Machine-learning estimates, not calculations

| compound | space group | case | method | remark | result |
|---|---|---|---|---|---|
| bixbyite Sc2O3 | - | N_i defect immediately neighbouring one Zn atom in place of a host Sc atom | surrogate HSE06 | shallow levels aren't counted | -3/-4 thermodynamic level below the CBM 0.96 eV |
| sinoite (Si2N2O) | - | nearest-neighbor pair of a Zn_Si substitution and substitutional fluorine on the nitrogen sublattice | ML-HSE06 | shallow levels aren't counted | transition level below conduction band (-2/-4) 0.04 eV |
| tetragonal SrTiO3 | - | first-neighbour pair formed by substitutional Ga on the Sr site and substitutional Sc on the Sr site | surrogate HSE06 | shallow levels aren't counted | transition level below conduction band (0/-1) 0.01 eV |
| beta-Ga2O3 | - | single Be atom replacing Ga immediately neighbouring one K atom in place of a host Ga atom | ML-estimated HSE06 | shallow levels aren't counted | distance of the 0/-1 level below the conduction band 2.8 eV |
| wurtzite GaN | - | F_i defect in the first coordination shell of As substituting for N | ML-HSE06 | shallow levels aren't counted | CBM-referenced depth of ε(+1/-1) 1.95 eV |
| rock-salt MgO | - | As in place of one O atom paired with Sc at a Mg site | ML-predicted HSE06 | shallow levels aren't counted | distance of the +2/+1 level below the conduction band 4.87 eV |
| hexagonal GeO2 | - | nearest-neighbour configuration of Li occupying one Ge site and the C interstitial | ML-estimated HSE06 | shallow levels aren't counted | +2/+1 level below the conduction band minimum 4.8 eV |
| monoclinic HfO2 | - | missing O atom next to a Li interstitial | ML-estimated HSE06 | shallow levels aren't counted | E_C − ε(0/-1) 0.53 eV |
| zinc-blende ZnSe | - | vacancy on the Zn sublattice as a nearest neighbour of Mg occupying one Zn site | ML-predicted HSE06 | shallow levels aren't counted | +1/0 level below the conduction band minimum 2.39 eV |
| HfZrO4 | Pc | B-on-Zr substitution with an empty O lattice site as its nearest neighbour, an ordered alloy | ML-predicted HSE06 | shallow levels aren't counted | -2/-3 thermodynamic level below the CBM 0.35 eV |
| α-Al2O3 | - | nearest-neighbor pair of a vacant oxygen site and phosphorus in place of one oxygen atom | surrogate HSE06 | shallow levels aren't counted | charge transition level (+2/+1) below the conduction band minimum 5.41 eV |
| baddeleyite (ZrO2) | - | 1NN complex of Al at a site normally held by Zr with a single S atom replacing O | ML-HSE06 | shallow levels aren't counted | depth of the +5/+3 level below the CBM 4.1 eV |
| hexagonal La2O3 | P-3m1 | nearest-neighbor pair of interstitial Cr and Zr replacing a La atom | estimated HSE06 | shallow levels aren't counted | energy of the +5/+4 transition below the conduction band bottom 3.93 eV |
| alpha-quartz SiO2 | - | first-neighbour pair formed by a single Y atom replacing Si and an empty Si lattice site | ML-estimated HSE06 | shallow levels aren't counted | distance of the -2/-3 level below the conduction band 1.58 eV |
| β-Si3N4 | - | complex of As at a Si site and interstitial O | estimated HSE06 | shallow levels aren't counted | transition level below conduction band (+1/0) 4.26 eV |
| bulk 2H-WS2 | - | nearest-neighbor pair of an extra, interstitial Cr atom and Sc on the W site | ML-predicted HSE06 | shallow levels aren't counted | distance of the 0/-1 level below the conduction band 0.09 eV |
| bixbyite Y2O3 | - | Cl in place of one O atom next to a Sb_Y substitution | surrogate HSE06 | shallow levels aren't counted | CBM-referenced depth of ε(-1/-2) 0.55 eV |
| bixbyite In2O3 | Ia-3 | Ba at a site normally held by In next to Be on the In sublattice | ML-predicted HSE06 | shallow levels aren't counted | +1/0 transition level relative to the CBM (downward) 1.83 eV |
| hafnon, HfSiO4 | - | first-neighbour pair formed by one S atom in place of a host O atom and the Be_Si substitutional defect | ML-predicted HSE06 | shallow levels aren't counted | energy of the 0/-2 transition below the conduction band bottom 4.17 eV |